Compound & Method & Remark & Schottky barrier Φ$_n$ [eV] \\
\hline
orthorhombic FeB (001) deposited on orthorhombic BaSi$_2$O$_5$ (100) & ML-r2SCAN+rVV10 with HSE06 band edges & this method failed a lab check & 2.57 \\
cubic Ag (100) deposited on monoclinic V$_2$O$_5$ (001) & ML-r2SCAN+rVV10 with HSE06 band edges & this method failed a lab check & 0.35 \\
cubic Co$_2$FeAl (110) deposited on cubic BaO (100) & ML-r2SCAN+rVV10 with HSE06 band edges & this method failed a lab check & 1.04 \\
hexagonal Er (0001) deposited on orthorhombic LaGaO$_3$ (001), fit 2 & ML-r2SCAN+rVV10 with HSE06 band edges & this method failed a lab check; 4f levels left out & 1.32 \\
tetragonal Zr$_2$Ni (101) deposited on monoclinic SrNb$_2$O$_6$ (010) & ML-r2SCAN+rVV10 with HSE06 band edges & this method failed a lab check & 0.29 \\
tetragonal RuO$_2$ (100) deposited on 4H SiC (11-20) & ML-r2SCAN+rVV10 with HSE06 band edges & this method failed a lab check & 2.18 \\
cubic TiN (100) deposited on cubic ZrOS (100) & ML-r2SCAN+rVV10 with HSE06 band edges & this method failed a lab check & 0.79 \\
cubic HoS (100) deposited on tetragonal Si$_3$Ge (110) [diamond structure (100)] & ML-r2SCAN+rVV10 with HSE06 band edges & this method failed a lab check; 4f levels left out & 0.61 \\
tetragonal NbIr (100) deposited on trigonal BaMg$_2$P$_2$ (10-11) & ML-r2SCAN+rVV10 with HSE06 band edges & this method failed a lab check & 0.17 \\
trigonal Sb$_2$Te (0001) deposited on cubic K$_3$AuO (110) & ML-r2SCAN+rVV10 with HSE06 band edges & this method failed a lab check & 0.88 \\
P63/mmc NiAs(10-10) on P63/mmc MoS2(0001) & ML-r2SCAN+rVV10 with HSE06 band edges & this method failed a lab check & 0.73 \\
rhombohedral LaCuO$_3$ (10-14) deposited on orthorhombic Sr$_2$PdO$_3$ (001), fit 2 & ML-r2SCAN+rVV10 with HSE06 band edges & this method failed a lab check & 1.24 \\
Ccce AuSn4(110) on P4/nmm BiOI(001) & ML-r2SCAN+rVV10 with HSE06 band edges & this method failed a lab check & -0.38 \\
cubic TbAs (100) deposited on hexagonal SrCuAs (10-10) & ML-r2SCAN+rVV10 with HSE06 band edges & this method failed a lab check; 4f levels left out & 0.69 \\
Pbam Y4C5(100) on P-1 Te3SeO8(001) & ML-r2SCAN+rVV10 with HSE06 band edges & this method failed a lab check & 1.24 \\
TiSi$_2$ (021) [Cmcm] deposited on tetragonal CuGaS$_2$ (110) & ML-r2SCAN+rVV10 with HSE06 band edges & this method failed a lab check & 0.86 \\